{"compound": "amorphous Ge₀.₁₂S₀.₈₈", "method": "an ML model of a learned potential", "density [g cm⁻³]": 2.15}
{"compound": "Zr-Zn-Al compound Zr₄Zn₃Al", "space_group": "P4/mmm", "method": "ML-DFT-r2SCAN", "E_form [eV atom⁻¹]": -0.32}
{"compound": "monolayer SnS2 on TaN(110)", "method": "ML-r²SCAN+rVV10 with HSE06 band edges", "remark": "this method failed a lab check", "Schottky barrier to the conduction band [eV]": 0.64}
{"compound": "HgMgS2", "space_group": "P3m1", "system": "Li on Mg's site, in the growth that favours it most", "method": "ML-r²SCAN+rVV10 with HSE06 band edges", "remark": "further charges may be stable", "ΔHf (EF = E_VBM + Eg/2) [eV]": 0.25}